Neural-network predictions for materials that may not exist (not first-principles results):

cubic Gd₃Ga₅O₁₂(110)/monoclinic Pd₇Se₂(10-1) interface by ML-r²SCAN+rVV10 (remark: this method failed a lab check) => interfacial work of separation 1.6 J m-2
hexagonal Hf(10-11)/zircon-type HfSiO₄(110) interface, coincidence cell 2 by ML-r²SCAN+rVV10 (remark: this method failed a lab check) => interfacial work of separation 2.1 J m-2
P6422 TaSi2(0001) on I-42d CuInSe2(103) by ML-r²SCAN+rVV10 (remark: this method failed a lab check) => interfacial work of separation 1.6 J m-2
cubic CdSe(100)/cubic LaB₆(111) interface by ML-r²SCAN+rVV10 (remark: this method failed a lab check) => interfacial work of separation 0.8 J m-2
hexagonal AuSn(10-11)/hexagonal WSe₂(0001) interface by ML-r²SCAN+rVV10 (remark: this method failed a lab check) => interfacial work of separation 0.5 J m-2
cubic VN(100)/hexagonal InN(10-10) interface, coincidence cell 2 by ML-r²SCAN+rVV10 (remark: this method failed a lab check) => interfacial work of separation 1.6 J m-2
β′-NbRu(101)/orthorhombic Al₂TiO₅(010) interface by ML-r²SCAN+rVV10 (remark: this method failed a lab check) => interfacial work of separation 2.0 J m-2
hexagonal LaZn₅(10-10)/fluorite-type NiSi₂(110) interface by ML-r²SCAN+rVV10 (remark: this method failed a lab check) => interfacial work of separation 2.4 J m-2
Fm-3m Rh(110) on I-42d CuInS2(110) by ML-r²SCAN+rVV10 (remark: this method failed a lab check) => interfacial work of separation 2.7 J m-2
bcc Mo(110)/cubic AlP(110) interface, coincidence cell 2 by ML-r²SCAN+rVV10 (remark: this method failed a lab check) => interfacial work of separation 2.9 J m-2
F-43m CdSe(110) on I4/mmm SrGa4(112) by ML-r²SCAN+rVV10 (remark: this method failed a lab check) => interfacial work of separation 0.9 J m-2
tetragonal ZrO₂(100)/hexagonal MoSe₂(0001) interface by ML-r²SCAN+rVV10 (remark: this method failed a lab check) => interfacial work of separation 0.5 J m-2